Ta (Im-3m, No. 229), dilute solid solution of barium by ML-DFT (r2SCAN) → heat of solution from its element 5.0 eV
amorphous SiO2/HfO2 with a dipole layer of Zr oxide (3.6×10¹⁴ cations/cm²) by ML-DFT (r2SCAN) (remark: a learned potential made the glass; this method failed a lab check; the HfO2 is largely crystalline) → threshold shift -0.09 V